Learned estimates of DFT results for known or invented materials.

ML-RPBE predicts that a (110)-oriented MnIr<sub>2</sub>Sb surface (Fm-3m) has a RPBE adsorption energy of H of -0.5 eV.

ML-r²SCAN+rVV10 gives amorphous Ge54Zr35Ti11 oxide (remark: a learned potential made the glass) a per-atom formation energy of -2.6 eV atom⁻¹.

ML-r²SCAN+rVV10 predicts that Mg6Be2Sb3AsS2 (P-3m1) has a formation energy of -0.7 eV atom⁻¹.

ML-r²SCAN+rVV10 with HSE06 band edges predicts that Bi(0001) deposited on ScPO<sub>4</sub>(100) has a Schottky barrier height for electrons of 1.9 eV.

ML-DFT (r2SCAN) gives Ir<sub>2</sub>VScSi<sub>2</sub> (Pm) an average electron effective mass of 0.7 mₑ.

an ML model of a dielectric-dependent hybrid + SOC predicts that the AgTaO<sub>3</sub>/KTaO<sub>3</sub> heterojunction, (001) orientation, at the in-plane lattice constant of KTaO<sub>3</sub> (remark: this method failed a lab check) has a valence band step from the second layer to the first layer of 0.6 eV.

ML-DFT (r2SCAN) gives Mg<sub>2</sub>As<sub>2</sub>O<sub>7</sub> (C2/m) an effective hole mass of 2.9 mₑ.

ML-DFT (r2SCAN) predicts that BaCa3Ge2 (Pmc21) (remark: without LO-TO splitting) has a highest Γ-point phonon frequency of 208 cm^-1.